Estimates, from a fitted model

The ML-estimated indentation hardness of Ga₃Ag₃MoSe₈ (gallium silver molybdenum selenide) is roughly 1.42 gigapascals.
The ML-estimated indentation hardness of gadolinium diboride is roughly 11.8 gigapascals.